Rough figures, taken from calculations and perturbed at random.

Density functional theory with approximate r2SCAN puts the binding energy (positive if they attract) (Mg_Zn(0) + N_O(+3) → Mg_Zn–N_O(+3)) for a nitrogen-for-oxygen substitution adjacent to a magnesium-for-zinc substitution (N_{O}–Mg_{Zn}) in wurtzite ZnO (P63mc) (remark: the host may rearrange around Mg_Zn–N_O(+3); the host may rearrange around N_O(+3)) at about -0.04 eV.
According to approximate HSE06, the binding energy (positive if they attract) (Fermi level at the conduction band's bottom) for a tellurium-for-arsenic substitution adjacent to an arsenic antisite on the gallium site (Te_{As}–As_{Ga}) in zincblende GaAs equals about 0.39 eV.
Q: What is the approximate PBE0 binding energy (positive if they attract) (Ga_Zr(+2) + Hf_Zr(0) → Ga_Zr–Hf_Zr(+2)) for Ga on Zr's site next to Hf on Zr's site in monoclinic ZrO2 (P21/c) (remark: the host may rearrange around Ga_Zr–Hf_Zr(+2); the host may rearrange around Ga_Zr(+2))? A: about 0.67 eV.
[approximate PBE0] The binding energy (positive if they attract) (Lu_Hf(-1) + Ti_Hf(-2) → Lu_Hf–Ti_Hf(-3)) for a titanium-for-hafnium substitution adjacent to a lutetium-for-hafnium substitution (Ti_{Hf}–Lu_{Hf}) in monoclinic HfO2 (P21/c) is about -0.16 eV.
Based on approximate HSE06, the binding energy (positive if they attract) (C_O(+4) + v_O(+2) → C_O–v_O(+6)) for C on O's site next to a vacancy of O in bixbyite In2O3 (Ia-3) (remark: C_O–v_O(+6) may not be converged; the host may rearrange around C_O(+4)) is estimated at -1.71 eV.
